{"compound": "Al12SiGe2Ru5", "space_group": "P321", "method": "ML-r2SCAN meta-GGA", "plasma energy ħω_p [eV]": 2.1}
{"compound": "SrIn2Sn", "space_group": "P4/mmm", "method": "ML-r2SCAN meta-GGA", "plasma energy ħω_p [eV]": 6.8}
{"compound": "Sc4Au2S", "space_group": "I4/mmm", "method": "ML-r2SCAN meta-GGA", "plasma energy ħω_p [eV]": 2.7}
{"compound": "DyAuAl", "space_group": "Pnma", "method": "ML-r2SCAN meta-GGA", "plasma energy ħω_p [eV]": 3.6}
{"compound": "RhPd2Pt2", "space_group": "C2/m", "method": "ML-r2SCAN meta-GGA", "plasma energy ħω_p [eV]": 5.8}
{"compound": "Co4Pt", "space_group": "P21/m", "method": "ML-r2SCAN meta-GGA", "plasma energy ħω_p [eV]": 5.8}
{"compound": "HfFe4Ir8", "space_group": "I4/mmm", "method": "ML-r2SCAN meta-GGA", "plasma energy ħω_p [eV]": 3.0}
{"compound": "K2Zn3Ge", "space_group": "C2/m", "method": "ML-r2SCAN, from the Fermi surface", "directionally averaged Drude plasma energy [eV]": 2.9}
{"compound": "Nb2Ta3Zr", "space_group": "Pmma", "method": "ML-r2SCAN meta-GGA", "plasma energy ħω_p [eV]": 5.4}
{"compound": "Ti3VFe2", "space_group": "P4/mmm", "method": "ML-r2SCAN meta-GGA", "plasma energy ħω_p [eV]": 3.0}
{"compound": "La2SiP3", "space_group": "Pmm2", "method": "ML-r2SCAN meta-GGA", "r2SCAN plasma frequency [eV]": 3.7}
{"compound": "TbRuB2", "space_group": "Pnma", "method": "ML-r2SCAN meta-GGA", "plasma energy ħω_p [eV]": 2.0}
{"compound": "NiIrCuGe", "space_group": "F-43m", "method": "ML-r2SCAN meta-GGA", "plasma energy ħω_p [eV]": 5.5}
{"compound": "Hf2InP", "space_group": "R-3m", "method": "ML-r2SCAN meta-GGA", "plasma energy ħω_p [eV]": 3.8}
{"compound": "Sc3HfRh4", "space_group": "R-3m", "method": "ML-r2SCAN meta-GGA", "plasma energy ħω_p [eV]": 5.2}
{"compound": "CaCuAl2", "space_group": "Cmcm", "method": "ML-r2SCAN meta-GGA", "plasma energy ħω_p [eV]": 4.8}